Output of a DFT surrogate for possibly hypothetical materials:

ML-r2SCAN meta-GGA run on Pt5Au2Si [C2/m] finished: plasma frequency = 4.65 eV
ML-r2SCAN meta-GGA run on Zr2BN3 [P6_3/mmc, No. 194] finished: plasma frequency = 2.82 eV
ML-r²SCAN+rVV10 run on LaRuGeO [P4/nmm, No. 129] finished: plasma frequency = 2.91 eV
ML-r2SCAN meta-GGA run on Ta3Pd2Ni2 [Cmmm, No. 65] finished: plasma frequency = 4.58 eV